# Output of a DFT surrogate (not simulated directly)

crystal & symmetry & theory & formation energy with spin-orbit coupling [eV/atom] \\
\hline
IrNi14Pt & Amm2 & ML-r²SCAN & 0.02 \\